# ML estimates (not first-principles results)

ML-r2SCAN+rVV10 with HSE06 band edges predicts that F-43m LiZnN(110) on R-3 MgTiO3(01-12) has a valence band offset of LiZnN with respect to MgTiO₃ of 2.75 eV.